Machine-learning estimates, not calculations

Formula  Theory  Remark  Ideal work of separation [J/m^2]
TiO<sub>2</sub>(101) (I4<sub>1</sub>/amd) on top of monoclinic Te<sub>2</sub>O<sub>5</sub>(001)  ML-r2SCAN+rVV10  -  0.8
cubic InSb(100) on top of trigonal ZrSe<sub>2</sub>(0001)  ML-r2SCAN+rVV10  -  0.3
cubic Ti<sub>3</sub>InN(111) on top of tetragonal BaNb<sub>7</sub>O<sub>9</sub>(001)  ML-r2SCAN+rVV10  -  2.2
hexagonal MgTe(10-10) on top of rhombohedral RbLuO<sub>2</sub>(10-14)  ML-r2SCAN+rVV10  -  0.9
cubic TmTl(111) on top of cubic PdCu<sub>3</sub>(111)  ML-r2SCAN+rVV10  -  2.7
Cmcm Zr3AlN(001) on Fm-3m VN(100)  ML-r2SCAN+rVV10  -  2.7
orthorhombic Cu<sub>3</sub>Al(001) on top of orthorhombic IrSi(101)  ML-r2SCAN+rVV10  -  3
cubic FeNi<sub>3</sub>(110) on top of cubic CsBr(110)  ML-r2SCAN+rVV10  this method failed a lab check: work of separation  0.6
hexagonal Y<sub>5</sub>Si<sub>3</sub>(10-10) on top of tetragonal PrOCl(001)  ML-r2SCAN+rVV10  this method failed a lab check: work of separation  0.7
P-3m1 Ta2C(0001) on Pnma LaScO3(100)  ML-r2SCAN+rVV10  this method failed a lab check: work of separation  2.1
hexagonal Lu(0001) on top of orthorhombic ZrGe(001)  ML-r2SCAN+rVV10  -  2.8
cubic VN(100) on top of cubic Yb(100)  ML-r2SCAN+rVV10  -  1.7
Pm-3m VIr3(110) on F-43m BN(110)  ML-r2SCAN+rVV10  this method failed a lab check: work of separation  3.1
Ga(010) on Li3PO4(010) (lithiophosphate structure)  ML-r2SCAN+rVV10  this method failed a lab check: a work of adhesion's change between two substrates  0.4
orthorhombic PdSi(101) on top of cubic Al(100)  ML-r2SCAN+rVV10  -  2.4
cubic YH<sub>2</sub>(110) on top of trigonal Ba<sub>3</sub>MgNb<sub>2</sub>O<sub>9</sub>(11-20)  ML-r2SCAN+rVV10  this method failed a lab check: work of separation  1.5
cubic NiSi<sub>2</sub>(111) on top of cubic RuAl(100)  ML-r2SCAN+rVV10  -  5.4
Fd-3m ZrW2(110) on Fd-3m ZrMo2(110)  ML-r2SCAN+rVV10  -  6.8
hexagonal TaB<sub>2</sub>(0001) on top of cubic GaAs(111)B  ML-r2SCAN+rVV10  this method failed a lab check: work of separation  3.4
cubic LuMg(100) on top of tetragonal La<sub>2</sub>O<sub>2</sub>Te(102)  ML-r2SCAN+rVV10  this method failed a lab check: work of separation  1.5
orthorhombic YGe(010) on top of cubic LaZn(110)  ML-r2SCAN+rVV10  -  1.9
orthorhombic NiSi(001) on top of cubic TbMg(100)  ML-r2SCAN+rVV10  -  3.4
cubic HoRh(100) on top of hexagonal Ti<sub>5</sub>Si<sub>3</sub>(10-10)  ML-r2SCAN+rVV10  -  4.4
orthorhombic VB(010) on top of cubic AlSb(110)  ML-r2SCAN+rVV10  this method failed a lab check: work of separation  2.9
Pnma Co2Si(001) on Cmcm ZrGe2(021)  ML-r2SCAN+rVV10  -  3
hexagonal Tb(0001) on top of rhombohedral RbLaO<sub>2</sub>(0001)  ML-r2SCAN+rVV10  this method failed a lab check: work of separation  0.1
P63/mmc Os(10-11) on Pna21 ZnGeN2(100)  ML-r2SCAN+rVV10  this method failed a lab check: work of separation  3.3
P63/m Nb3S4(10-10) on Pm-3m ThTe(110)  ML-r2SCAN+rVV10  -  1.6
hexagonal YCo<sub>5</sub>(10-10) on top of cubic PbTiO<sub>3</sub>(100)  ML-r2SCAN+rVV10  this method failed a lab check: work of separation  2.4
cubic SnF<sub>3</sub>(110) on top of cubic CdSe(110)  ML-r2SCAN+rVV10  -  0.3
Al(001) bonded to tungsten carbide-structured TaN(10−10)  ML-r2SCAN+rVV10  this method has passed no lab check, and failed one on pairs that react  2
rhombohedral CuInO<sub>2</sub>(01-12) on top of hexagonal YInO<sub>3</sub>(10-10)  ML-r2SCAN+rVV10  -  1.2